Estimates, from a fitted model

For each compound: ML-estimated energy gap [electronvolts]; ML-estimated energy of formation [eV atom⁻¹]; ML-estimated fusion temperature [K]; ML-estimated Debye temperature θ_D [K]
Sc2Pt2Se7 is 0.79 -1.0 1300 220
Al0.64In0.1235Mn0.0065Ga0.23N is 3.91 -1.2 2200 710
Ag2WSe4 is 1.64 -0.25 810 140
Ga1.02In0.98Se3 is 2.13 -0.73 1100 200
K0.99Rh0.96Ti1.01O4 is 1.84 -2.3 1500 400
LiZn0.78Ni1.22O4 is 1.25 -1.4 1300 480
Cs2CdGe3Te8 is 1.13 -0.46 820 130
InP0.96Sb0.04 (No. 216) is 1.26 -0.34 1200 300